Output of a DFT surrogate (not simulated directly).

amorphous Hf41Ti39Al13La7 oxide was studied in ML-r2SCAN+rVV10 (remark: a learned potential made the glass), where its Young's modulus equals 131 GPa.
Within ML-DFT-r2SCAN, PdAuSc2 (#14) is found to have a plasma frequency of 3.0 eV.
Within ML-DFT-r2SCAN, Hf4MnMg2Ir (P4/mmm) is found to have a formation energy of -0.2 eV per atom.
a-(In2O3)0.266(SnO2)0.532(GeO2)0.203 was studied in ML-r2SCAN with HSE06's shift (remark: a learned potential made the glass; this method failed a lab check), where its estimated Tauc gap equals 2.3 eV.
Within an ML model of the study of adsorption in HSE06 (starting from r2SCAN's structures), the (110) surface of MgCoNiSn (F-43m) is found to have an adsorption energy of CO by HSE06 of -1.9 eV.
Mo61Fe39 metallic glass was studied in ML-DFT-r2SCAN (remark: a learned potential made the glass), where its formation energy equals 0.3 eV/atom.
Within ML-r2SCAN+rVV10 with HSE06 band edges, ML MoS2/Rh(110) (remark: this method failed a lab check) is found to have an electron barrier of 0.9 eV.
Within ML-r2SCAN+rVV10, monolayer WSi2N4 on Ta(100) is found to have a unrelaxed work of separation of 0.8 J/m².
Within ML-DFT-HSE06, the (101) surface of NbO2 (I41/a) (from the bulk band edges) is found to have an ionization potential of 4.8 eV.
Within ML-r2SCAN+rVV10, VTl4Si2As3S6 (#148) is found to have a bulk modulus of 26 GPa.
The (101) surface of ScRh (Cmcm) was studied in ML-r2SCAN+rVV10, where its surface energy equals 1.9 J/m².
Within ML-DFT-r2SCAN, MnFe2SnSi (P4/mmm) is found to have a plasma frequency of 3.0 eV.
ML ZrS2/HfSiS was studied in ML-r2SCAN+rVV10 with HSE06 band edges (remark: this method failed a lab check), where its electron barrier equals 0.3 eV.
Within ML-r2SCAN+rVV10, the (001) face of Ba5SiO4Cl6 (#15) (from the bulk band edges) is found to have an ionization potential of 5.6 eV.
Within ML-DFT-r2SCAN, BaP2O6 (P63/mcm) (remark: without LO-TO splitting) is found to have a highest zone-center phonon frequency of 1119 cm⁻¹.
The (0001) surface of EuOCl (R32) was studied in ML-r2SCAN+D4, where its work function equals 6.5 eV.